Estimated by a model fitted to DFT

1. Na (100) on a Pd2Si (11-21) substrate: estimated r²SCAN+rVV10 work of separation 1.44 J/m²
2. LuRh2 (100) on a ThTe (100) substrate: estimated r²SCAN+rVV10 work of separation 4.58 J/m²
3. Y2C (10-14) on a RuAl (111) substrate: estimated r²SCAN+rVV10 work of separation 3.82 J/m²
4. SrIn2O4 (100) on a RbLuO2 (0001) substrate: estimated r²SCAN+rVV10 work of separation 1.19 J/m²
5. Nb2O5 (100) on a RhF3 (01-12) substrate: estimated r²SCAN+rVV10 work of separation 1.36 J/m²
6. SiC (110) (F-43m) on a Sr3BiN (110) substrate: estimated r²SCAN+rVV10 work of separation 1.51 J/m²
7. ScB12 (100) on a HoMg (100) substrate: estimated r²SCAN+rVV10 work of separation 4.18 J/m²
8. Fm-3m NbN(100) on P-6m2 WN(0001): estimated r²SCAN+rVV10 work of separation 4.35 J/m²
9. PdHg (101) on a Nb2O5 (100) substrate: estimated r²SCAN+rVV10 (remark: this method failed a lab check: work of separation) work of separation 0.76 J/m²
10. Gd2BiO2 (001) on a WS2 (0001) substrate: estimated r²SCAN+rVV10 (remark: this method failed a lab check: work of separation) work of separation 1.86 J/m²
11. RbTmS2 (0001) on a LuVO4 (100) substrate: estimated r²SCAN+rVV10 work of separation 0.3 J/m²
12. Zr2InN (0001) on a FeB (210) substrate: estimated r²SCAN+rVV10 work of separation 4.39 J/m²
13. 1T'-MoTe2 (001) on a Ra (100) substrate: estimated r²SCAN+rVV10 work of separation 0.96 J/m²
14. film of Mo (110) on TaN-terminated ε-TaN-type TaN (0001): estimated r²SCAN+rVV10 (remark: this method has passed no lab check, and failed one on pairs that react) work of separation 3.81 J/m²
15. Ta2C (10-10) on a TaN (10-10) (P-62m) substrate: estimated r²SCAN+rVV10 work of separation 5.61 J/m²
16. Zn (0001) on a Ge2Sb2Te5 (0001) substrate: estimated r²SCAN+rVV10 (remark: this method failed a lab check: work of separation) work of separation 0.5 J/m²
17. Im-3m V(100) on Pmmn TaNi3(001): estimated r²SCAN+rVV10 work of separation 4.6 J/m²
18. ZnV2O6 (001) on a BeAl2O4 (100) substrate: estimated r²SCAN+rVV10 work of separation 2.34 J/m²
19. Sc(0001) on Ta2O5(111) (B-type pentoxide structure): estimated r²SCAN+rVV10 (remark: this method failed a lab check: a work of adhesion's change between two substrates) work of separation 2.61 J/m²
20. Pnma CoB(001) on P63/mmc Cr2AlC(0001): estimated r²SCAN+rVV10 work of separation 5.14 J/m²
21. P-3m1 HfSe2(0001) on Fd-3m Si(111): estimated r²SCAN+rVV10 work of separation 1.02 J/m²
22. Fm-3m MgS(100) on Fd-3m MgRh2O4(100): estimated r²SCAN+rVV10 work of separation 1.52 J/m²
23. RuB2 (100) on a Ni3C (11-23) substrate: estimated r²SCAN+rVV10 work of separation 4.21 J/m²
24. film of Cu (001) on La2SiO5 (−101): estimated r²SCAN+rVV10 (remark: this method failed a lab check: a work of adhesion's change between two substrates) work of separation 1.01 J/m²
25. AlTi4N3 (0001) on a ZnAs (100) substrate: estimated r²SCAN+rVV10 (remark: this method failed a lab check: work of separation) work of separation 3.1 J/m²
26. Na (111) on a Gd3BiO3 (20-1) substrate: estimated r²SCAN+rVV10 (remark: this method failed a lab check: work of separation) work of separation 1.17 J/m²
27. V3Si (110) on an YSi (111) substrate: estimated r²SCAN+rVV10 work of separation 3.17 J/m²
28. BaSrTi2O6 (110) [perovskite (100)] on a Cu2CdSnS4 (001) substrate: estimated r²SCAN+rVV10 work of separation 0.88 J/m²
29. NbAu2 (10-11) on an Ag2SiO3 (010) substrate: estimated r²SCAN+rVV10 (remark: this method failed a lab check: work of separation) work of separation 2.58 J/m²
30. film of Rh (111) on VB (111): estimated r²SCAN+rVV10 (remark: this method has passed no lab check, and failed one on pairs that react) work of separation 5.15 J/m²
31. TbTe (100) on a SrSn (001) substrate: estimated r²SCAN+rVV10 work of separation 0.64 J/m²
32. Pm-3m PdCu3(100) on P21212 Pd7Se4(100): estimated r²SCAN+rVV10 work of separation 2.82 J/m²